## monolayer BiOCl on VTe2
ML-r2SCAN+rVV10 with HSE06 band edges results
remark: this method failed a lab check
n-SBH: 0.18 eV

## Ru(10-10)/GeS monolayer junction
ML-r2SCAN+rVV10 with HSE06 band edges results
remark: this method failed a lab check
n-SBH: 0.69 eV